Estimates for ideal, clean interfaces

estimated r2SCAN+rVV10 predicts that the orthorhombic YGe (001)/cubic K (100) interface has a work of interfacial separation of 0.6 J/m2. estimated r2SCAN+rVV10 predicts that Im-3m K(111) on I4/mmm NbGa3(001) has a work of interfacial separation of 1.1 J/m2. estimated r2SCAN+rVV10 gives the cubic ThN (110)/hexagonal Zr (10-11) interface a work of interfacial separation of 2.9 J/m2. estimated r2SCAN+rVV10 gives Pm-3m Ni3Si(111) on Im-3m Fe(111) a work of interfacial separation of 4 J/m2. estimated r2SCAN+rVV10 predicts that Pm-3m Po(100) on I4/mmm TiAl3(001) has a work of interfacial separation of 1.9 J/m2. estimated r2SCAN+rVV10 gives Fm-3m VN(100) on F-43m NbRuSb(100) (remark: this method failed a lab check: work of separation) a work of interfacial separation of 1.6 J/m2. estimated r2SCAN+rVV10 predicts that the cubic K2SnCl6 (110)/cubic LiBr (100) interface has a work of interfacial separation of 0.2 J/m2. estimated r2SCAN+rVV10 gives C2/m TaSb2(10-1) on Pmmn Cu3Al(100) a work of interfacial separation of 1.5 J/m2. estimated r2SCAN+rVV10 gives the hexagonal CrSb (10-10)/orthorhombic WTe2 (001) interface a work of interfacial separation of 0.3 J/m2. estimated r2SCAN+rVV10 gives the tetragonal Pt2Si (100)/cubic Ir (111) interface a work of interfacial separation of 4 J/m2. estimated r2SCAN+rVV10 gives I4/mcm Ir3Si(110) on Pmn21 TaIrTe4(001) a work of interfacial separation of 2 J/m2. estimated r2SCAN+rVV10 predicts that the hexagonal Cd (0001)/orthorhombic CaTiO3 (010) interface (remark: this method failed a lab check: work of separation) has a work of interfacial separation of 0.6 J/m2. estimated r2SCAN+rVV10 predicts that the monoclinic Pt3Si (11-1)/orthorhombic SrSn (010) interface has a work of interfacial separation of 2.1 J/m2. estimated r2SCAN+rVV10 predicts that the hexagonal PtSn (10-11)/tetragonal Sr2Nb5O9 (001) interface has a work of interfacial separation of 1.7 J/m2. estimated r2SCAN+rVV10 predicts that Pm-3n Nb3Sn(110) on Pnnm Zr2Se(100) has a work of interfacial separation of 2.6 J/m2. estimated r2SCAN+rVV10 gives the tetragonal MoSi2 (101)/orthorhombic WTe2 (001) interface a work of interfacial separation of 0.6 J/m2. estimated r2SCAN+rVV10 predicts that P4/mmm MnIr(112) on R-3m B6O(01-12) (remark: this method failed a lab check: work of separation) has a work of interfacial separation of 3.2 J/m2. estimated r2SCAN+rVV10 gives R-3 MgPdF6(0001) on P63mc BeO(11-20) a work of interfacial separation of 0.5 J/m2. estimated r2SCAN+rVV10 predicts that the cubic SrTl (110)/rhombohedral PtTe (0001) interface has a work of interfacial separation of 1.2 J/m2. estimated r2SCAN+rVV10 predicts that the cubic Mo (100)/W (100) (Pm-3n) interface has a work of interfacial separation of 5.9 J/m2. estimated r2SCAN+rVV10 gives the trigonal CaMg2As2 (0001)/tetragonal BaSe3 (101) interface a work of interfacial separation of 0.8 J/m2. estimated r2SCAN+rVV10 predicts that Cu3Au (111) in contact with Hf-terminated aluminium diboride-structured HfB2 (0001) (remark: this method has passed no lab check, and failed one on pairs that react) has a work of separation (WoS) of 4.2 J/m2. estimated r2SCAN+rVV10 predicts that the hexagonal Li3N (10-10)/cubic PbTiO3 (110) interface has a work of interfacial separation of 1.8 J/m2. estimated r2SCAN+rVV10 predicts that the cubic CaO (100)/trigonal AlAsO4 (10-12) interface has a work of interfacial separation of 1.6 J/m2. estimated r2SCAN+rVV10 gives Pm-3m FeNi3(110) on Fm-3m Au(100) a work of interfacial separation of 3.4 J/m2. estimated r2SCAN+rVV10 predicts that the hexagonal V2AlC (0001)/orthorhombic BaCu4S3 (010) interface (remark: this method failed a lab check: work of separation) has a work of interfacial separation of 2.5 J/m2. estimated r2SCAN+rVV10 predicts that the cubic Pt (100)/monoclinic ZrTe3 (001) interface has a work of interfacial separation of 1.9 J/m2. estimated r2SCAN+rVV10 gives the cubic HoMg (110)/cubic Rb2Te (110) interface (remark: this method failed a lab check: work of separation) a work of interfacial separation of 0.5 J/m2. estimated r2SCAN+rVV10 predicts that the tetragonal CuAl2 (110)/cubic Ag (111) interface has a work of interfacial separation of 2.3 J/m2. estimated r2SCAN+rVV10 gives Pd (111) in contact with W5Si3-structured W5Si3 (101) (remark: this method has passed no lab check, and failed one on pairs that react) a work of separation (WoS) of 4.6 J/m2. estimated r2SCAN+rVV10 predicts that the hexagonal AlB2 (0001)/cubic GaP (111)A interface (remark: this method failed a lab check: work of separation) has a work of interfacial separation of 1.6 J/m2. estimated r2SCAN+rVV10 predicts that the tetragonal MoB (001)/hexagonal Ti (10-10) interface has a work of interfacial separation of 5 J/m2.